These calculated values have been blurred a little, so none is exact.

[approximate HSE] The binding energy (positive if they attract) (between neutral defects) for Al on Y's site next to a vacancy of Y in cubic Y2O3 (Ia-3) (remark: the host may rearrange around Al_Y–v_Y(0)) is about 1.02 eV.
Approximate HSE puts the binding energy (positive if they attract) (between neutral defects) for B on Si's site next to Ge on Si's site in 4H-SiC (P63mc) at 0.0 eV.
For reference, the approximate HSE binding energy (positive if they attract) (between neutral defects) for the Ti-In pair (TiGa–InGa) in β-gallia is about 0.0 eV.
Question: For the B-Al pair (BMg–AlMg) in B1 magnesium monoxide (remark: Al_Mg–B_Mg can rearrange into a lower defect), what is the binding energy (positive if they attract) (between neutral defects) in approximate HSE? Answer: 1.0 eV.
Next is the H-As pair ($\mathrm{H_{i}}$–$\mathrm{As_{Si}}$) in 4H-carborundum, where approximate HSE puts the binding energy (positive if they attract) (between neutral defects) at about 2.02 eV.
Property: binding energy (positive if they attract) (between neutral defects); system: the Cu-Ge pair ($\mathrm{Cu_{i}}$–$\mathrm{Ge_{Si}}$) in c-elemental silicon; approximate HSE value: about 0.00 eV.
